These calculated values have been blurred a little, so none is exact

formula, space group, system, theory, remark, result
monoclinic ZrO2, P21/c, interstitial O next to interstitial O, approximate hybrid DFT (HSE06), -, transition level ε(2+/1+) measured down from the CBM 3.77 eV
GaN, -, zinc at the gallium position neighboring indium at the gallium position (ZnGa–InGa), approximate hybrid DFT (HSE06), -, binding energy for (In_Ga–Zn_Ga)′ from In_Ga^× + Zn_Ga′ (positive means attraction) 0.11 eV
polar orthorhombic HfO2, "Pca2_1, No. 29", oxygen–hafnium divacancy (VO–VHf), approximate hybrid DFT (HSE06), v_Hf(-4) may not be converged; v_Hf can rearrange into a lower defect, binding energy for (V_Hf–V_O)′′′ from V_Hf′′′′ + V_O^• (positive means attraction) 1.79 eV
diamond cubic Si, Fd-3m, Pt on Si's site next to interstitial C, approximate hybrid DFT (HSE06), Pt_Si–C_i(0) can rearrange into a lower defect; the host may rearrange around Pt_Si–C_i(0); Pt_Si–C_i can rearrange into a lower defect, binding energy for neutral pair from neutral constituents (positive means attraction) 2.13 eV
rutile TiO2, P42/mnm, O vacancy, approximate hybrid DFT (HSE06), sensitive to the host's soft mode, transition level ε(2+/1+) measured from the VBM 3.22 eV
2H-MoS2, "P6_3/mmc, No. 194", niobium at the molybdenum position neighboring chlorine at the sulfur position (NbMo–ClS), approximate hybrid DFT (HSE06), -, binding energy for neutral pair from neutral constituents (positive means attraction) 1.63 eV
GaP, -, "bromine diffusing interstitially, -1 charge state", approximate DFT (r2SCAN), "The lowest form's or the saddle's largest moves, in the smaller cell and then in HSE06, add up to over 0.8 Å, so HSE06's value is less sure", E_mig for 3D diffusion 1.31 eV
cubic Sc2O3, "Ia-3, No. 206", hydrogen interstitial neighboring a scandium vacancy (H_i–V_Sc), approximate hybrid DFT (HSE06), -, binding energy for (V_Sc–H_i)′′′′ from V_Sc′′′ + H_i′ (positive means attraction) -0.81 eV
GeO2, P42/mnm, "Hf migration by the vacancy mechanism, rutile, on Ge's site, paired with a vacancy of Ge, charge -4", approximate DFT (r2SCAN), -, migration energy barrier along the [1 1 0] direction 3.26 eV
tetragonal ordered In0.5Ga0.5As, "P-4m2, No. 115", "iron diffusing interstitially, ordered zinc-blende, +2 charge state, unpaired electrons: 4", approximate DFT (r2SCAN), "The search reached its limit of time before it had tried every likely hop, so a lower path is likelier than usual", migration barrier within the (0 0 1) plane 0.53 eV
rhombohedral LiTaO3, "R3c, No. 161", "hafnium diffusing interstitially, rhombohedral, +4 charge state", approximate DFT (r2SCAN), -, migration barrier within the (0 0 1) plane 4.47 eV
3C-SiC, -, silicon vacancy neighboring phosphorus at the silicon position (VSi–PSi), approximate hybrid DFT (HSE06), P_Si–v_Si(+1) can rearrange into a lower defect; P_Si–v_Si can rearrange into a lower defect, transition level ε(1+/0) measured from the VBM 1.11 eV
ZnO, -, "hafnium diffusing interstitially, +4 charge state", approximate DFT (r2SCAN), -, migration barrier within the (0 0 1) plane 2.04 eV
tetragonal HfSiO4, "I4_1/amd, No. 141", silicon vacancy neighboring fluorine at the oxygen position (VSi–FO), approximate hybrid DFT (HSE06), the host may rearrange around F_O–v_Si(+2); a lower state of F_O–v_Si(+2) may be missing; F_O–v_Si(+1) can rearrange into a lower defect; the host may rearrange around F_O–v_Si(+1); F_O–v_Si can rearrange into a lower defect, transition level ε(2+/1+) measured from the VBM 0.67 eV
cubic CaF2, -, hydrogen interstitial neighboring a native fluorine interstitial (H_i–F_i), approximate hybrid DFT (HSE06), -, transition level ε(0/2-) measured from the VBM 7.25 eV
diamond-cubic Ge, Fd-3m, In on Ge's site next to interstitial F, approximate hybrid DFT (HSE06), -, binding energy for (In_Ge–F_i)′′ from In_Ge′ + F_i′ (positive means attraction) -0.23 eV